Predictions of a model fitted to DFT for real and hypothetical materials.

Calculations on C18H17N3OS (P-1) with ML-DD-r2SCANH with spin-orbit coupling yield a predicted energy gap of 4.64 eV. Calculations on NaPO2NH (R-3) with ML-HSE06 hybrid DFT yield a predicted energy gap of 7.01 eV. Calculations on Hf2Se3 (R-3m) with ML-HSE06 hybrid DFT yield a predicted energy gap of 0.00 eV. Calculations on PtCrGeO6 (P4_2nm) with ML-HSE06 hybrid DFT yield a predicted energy gap of 1.28 eV. With ML-HSE06 hybrid DFT, we obtain for Ba7Zn4Hg7Sb2Te17 (R3) a predicted energy gap of 1.26 eV. Calculations on Tl2YSb4O12Cl (R-3) with ML-HSE06 hybrid DFT yield a predicted energy gap of 2.73 eV. Calculations on Ca2CuF6 (I4/mmm) with ML-HSE06 hybrid DFT yield a predicted energy gap of 3.90 eV. With ML-DD-RSH-CAM with spin-orbit coupling, we obtain for RuS3O9 (Cc) a predicted energy gap of 4.83 eV.